A fitted model's guesses for known or invented materials (not first-principles results):

ML-r2SCAN predicts that Ca$_{2}$VO$_{5}$H (P$\bar{1}$, No. 2) has a hole mass of 8.8 m_e. ML-r2SCAN gives the (010) facet of Sm$_{2}$AsSb (Cmcm, No. 63) a work function of 4.31 eV.